1. orthorhombic SrZrO3 (001)/hexagonal AlN (11-20) interface, coincidence cell 3: ML-r2SCAN+rVV10 shortest distance across 1.79 Å